Machine-learning estimates, not calculations

We ran ML-r2SCAN on substitutional S on the O sublattice diffusing with a O vacancy in the -2 charge state in HfO2 (polar orthorhombic) and found that its migration enthalpy is 3.23 eV.